Learned estimates of DFT results for materials that may not exist.

## Si₄H₄N₂SeS [P2₁/c, No. 14]
ML-r2SCAN+rVV10 results
hole effective mass mh*: 2.24 m0

## Y6Te5S [C2/m]
ML-r2SCAN meta-GGA results
Drude plasma frequency: 2.18 eV

## Li-Mg-Ga compound LiMg₆Ga₃ [P6₃mc, No. 186], (112̄0)-oriented surface
ML-r2SCAN meta-GGA results
work function: 3.65 eV

## Gd₄Si₃S₁₂ [R3c, No. 161]
ML-r2SCAN meta-GGA results
elastic shear modulus: 20.1 GPa

## BaScInBr₆ (barium scandium indium bromide) [P3̄1c, No. 163]
ML-r2SCAN+rVV10 results
estimated energy gap: 2.48 eV

## Hg impurity in W at T = 400 K
ML-r2SCAN meta-GGA results
GB segregation free energy: -1.79 eV

## ZrMn3As4S11 [R-3]
ML-r2SCAN+rVV10 results
bulk modulus: 32.1 GPa

## Zn2SiO4 [Fd-3m], (100) surface
ML-r2SCAN meta-GGA results
valence band maximum below the vacuum level: 7.12 eV

## α-tantalum metal, isolated Mn solute atom
ML-r2SCAN meta-GGA results
solution enthalpy referenced to the pure solute element: 0.27 eV

## YVO₄ (100)–Cr (110) interface
ML-r2SCAN+rVV10 with HSE06 band edges results
barrier height ΦBn: 0.38 eV

## Al-Pd-Pt-Rh compound Al₁₀PdPtRh₈ [Pnnm, No. 58]
ML-r2SCAN meta-GGA results
electrical resistivity at 300 K: 10.7 μΩ·cm

## Y₇As₃O₁₈ [P4/n, No. 85]
ML-HSE06 hybrid DFT results
high-frequency dielectric constant: 3.67